Machine-learning estimates for possibly hypothetical materials (not calculations)

When the (010) surface of BiP5 (space group Cmc21) is calculated with ML-r2SCAN+rVV10, the ionisation energy is 4.7 eV. When a (001)-oriented Cu2CdGeTe4 surface (space group No. 121) is calculated with ML-r2SCAN meta-GGA, the ionisation energy is 4.8 eV.